Machine-learning estimates, not calculations

aluminum(001)/N-terminated tantalum nitride (10−12) (tungsten carbide structure) interface by ML-predicted r²SCAN+rVV10 (remark: this method has passed no lab check, and failed one on pairs that react) → reversible work per unit area to separate the interface into two free surfaces 2.56 J/m²